However they are worded, all statements below give machine-learned estimates of the named method's results, not calculations or measurements. Some random noise has been added.

System: an extra Ag atom between lattice sites as a nearest neighbour of Bi substituting for Ga in GaN (P63mc); functional: ML-estimated HSE06; pair dissociation energy (energy needed to split the neutral pair into isolated neutral defects): about 0.7 eV.
With exchange and correlation described by ML-estimated r2SCAN, the interfacial dopant segregation energy for the Au interstitial at the interface that Si(111) forms with K (bcc) (remark: an idealized interface) is about -3.36 eV.
Result for an interstitial N atom sitting between the Cu2As film and the Si(001) surface (remark: an idealized interface), ML-estimated r2SCAN level, bulk-to-interface transfer energy (dopant energy at the best interface site minus that in the semiconductor): -0.1 eV.
In the case of the first-neighbour pair formed by Zr at an interstitial site and a single Bi atom replacing Zn in zinc-blende ZnTe, the binding energy (energy released when two neutral defects form a neutral pair) from ML-estimated HSE06 is about 1.3 eV.
With ML-estimated r2SCAN+rVV10, the relaxed film-substrate work of separation for LaAlO3(11-20) (rhombohedral perovskite structure) coated with V(110), with 1/2 ML of S at the boundary (remark: this method failed a lab check: a work of adhesion's change between two substrates) is 0.84 J/m2.
For reference, the ML-estimated HSE06 pair stabilization energy (energy saved by combining two neutral defects into a neutral complex) for one Ti atom in place of a host Si atom directly beside substitutional Zr in Si (Fd-3m) is 2.61 eV.
The ML-estimated HSE06 functional places the defect-pair binding energy (all species neutral, positive for attraction) for a complex of O at an interstitial site and substitutional vanadium on the Ce site at nearest-neighbour separation in fluorite CeO2 at 3.2 eV.
The entry for Al occupying one In site next to the Ga vacancy in In0.5Ga0.5As, with In and Ga in alternate (001) planes (the real alloy is mostly random) records the ML-estimated HSE06 neutral binding energy (referenced to the two isolated neutral defects, positive if pairing is favoured) as 0.4 eV.
Note on the 1NN complex of one S atom in an interstitial position with the Au_i defect in polar orthorhombic HfO2: association energy (energy released on pairing, with all species neutral) with ML-estimated HSE06 is about 1.5 eV.
Within ML-estimated HSE06, the neutral-pair binding energy for a complex of substitutional P on the O site and one Au atom in an interstitial position at nearest-neighbour separation in hexagonal La2O3 comes to about 1.59 eV.
